Estimated by a model fitted to DFT

surrogate HSE06 predicts that Hf on Ga's site next to interstitial N in wurtzite GaN (remark: shallow levels aren't counted) has a charge transition level (+2/+1) below the conduction band minimum of 2.27 eV.
estimated HSE06 gives Ti replacing a Zr atom beside a Re_Zr substitution in monoclinic ZrO2 a charge-conserving binding energy for Re_Zr(-1) + Ti_Zr(-1) → Re_Zr–Ti_Zr(-2) of 0 eV.
estimated HSE06 predicts that Na at a site normally held by Hf and one Br atom in place of a host O atom on neighbouring sites in monoclinic HfO2 has a stabilization energy of the pair in Br_O(+1) + Na_Hf(-1) → Br_O–Na_Hf(0) of 2.18 eV.
ML-predicted HSE06 predicts that the Sc_Si-H_i pair in 4H-SiC [P63mc] has a binding energy of the complex formed via Sc_Si(-1) + H_i(-1) → Sc_Si–H_i(-2) of -0.02 eV.
ML-r2SCAN predicts that the interstitial W atom carrying total charge +4 in hafnon, HfSiO4 has a kinetic barrier to long-range diffusion of 1.26 eV.
surrogate HSE06 predicts that the Ag_Si-N_i pair in diamond cubic Si [Fd-3m] has a complex binding energy for total charge +1 of 1.16 eV.
ML-estimated HSE06 gives Cl replacing a N atom next to Se substituting for N in h-BN (remark: shallow levels aren't counted) a location of ε(+3/+2) above the valence band edge of 2.6 eV.
ML-predicted HSE06 gives N replacing an O atom beside Cl replacing an O atom in hexagonal La2O3 [P-3m1] a stabilization energy of the pair in Cl_O(+1) + N_O(+4) → Cl_O–N_O(+5) of 0.02 eV.
ML-estimated HSE06 gives the B-on-Y substitution immediately neighbouring an extra H atom between lattice sites in bixbyite Y2O3 (remark: shallow levels aren't counted) a +3/+2 thermodynamic level (from VBM) of 0.33 eV.
estimated r2SCAN predicts that W on interstitial sites in the +3 charge state in GaAs [F-43m] (zinc-blende) has a kinetic barrier to long-range diffusion of 1.72 eV.
estimated HSE06 predicts that Sn in place of one Al atom next to Ti replacing an Al atom in wurtzite AlN has a binding energy of the complex formed via Sn_Al(+1) + Ti_Al(+1) → Sn_Al–Ti_Al(+2) of -0.53 eV.
estimated HSE06 predicts that the F_O-Fe_i pair in α-quartz SiO2 [P3221] has a reaction energy gain for F_O(+1) + Fe_i(0) → F_O–Fe_i(+1) of 1.12 eV.
estimated HSE06 predicts that the first-neighbour pair formed by an extra Ni atom between lattice sites and Fe at a site normally held by Al in zinc-blende AlAs has a binding energy when E_F lies at mid-gap of 0.38 eV.
estimated HSE06 gives one K atom in an interstitial position and the Ga-on-Hf substitution on neighbouring sites in HfZrO4 [Pc] (an ordered alloy) a binding energy of the pair in charge state +1 of 0.52 eV.
surrogate HSE06 predicts that Cd on Ga's site next to interstitial H in β-Ga2O3 has a E_B (neutral) of 3.96 eV.
ML-estimated HSE06 predicts that a rhenium atom occupying a gallium site next to a Na_i interstitial in InGaZnO4 [P2/m] (an ordered alloy) (remark: shallow levels aren't counted) has a +2/+1 level relative to the VBM of 2.47 eV.